Surrogate-model predictions

Compound & Space group & System & Theory & Remark & Result \\
\hline
Hf0.5Zr0.5O2 in hafnia's polar orthorhombic form, with Hf and Zr in alternate (001) planes & - & Ti at a site normally held by Hf paired with the Ga_Zr substitutional defect at nearest-neighbour distance & ML-predicted HSE06 & - & binding energy (positive if they attract) (between neutral defects) 0.22 eV \\
baddeleyite-type HfO2 & - & interstitial Mn immediately neighbouring the Nb_Hf substitutional defect & estimated HSE06 & shallow levels aren't counted & -1/-2 ionization level above the VBM 4.83 eV \\
α-quartz SiO2 & - & nearest-neighbor pair of a nitrogen interstitial and zirconium substituting for silicon & ML-estimated HSE06 & - & binding energy (positive if they attract) (Fermi level at the valence band's top) 0.59 eV \\
diamond cubic Si & Fd-3m & Bi_Si-Cl_i complex & ML-HSE06 & - & binding energy for all-neutral constituents 0.58 eV \\
4H-SiC & - & Li_Si + V_Si complex [-1] & ML-estimated r2SCAN & - & long-range migration barrier 3.94 eV \\
wurtzite AlN & P63mc & sodium substituting for aluminum paired with an oxygen atom at an interstitial site & ML-HSE06 & - & binding energy (positive if they attract) (between neutral defects) 1.43 eV \\
hexagonal BN & - & 1NN complex of a single Li interstitial with Mn on the B sublattice & surrogate HSE06 & shallow levels aren't counted & +1/0 level, VBM-referenced 1.9 eV \\
θ-Al2O3 & - & nearest-neighbor pair of substitutional magnesium on the aluminum sublattice and a Cu_Al substitution & estimated HSE06 & shallow levels aren't counted & transition level for -2/-3 relative to the VBM 4.34 eV \\
monoclinic ZrO2 & - & S on O's site next to Ta on Zr's site & surrogate HSE06 & - & stabilization energy of the pair in S_O(-1) + Ta_Zr(0) → S_O–Ta_Zr(-1) 0.54 eV \\
monoclinic Ga2O3 & - & first-neighbour pair formed by one Mo atom in place of a host Ga atom and one Ga atom in an interstitial position & estimated HSE06 & - & binding energy of the complex formed via Mo_Ga(+2) + Ga_i(+3) → Mo_Ga–Ga_i(+5) -1.68 eV \\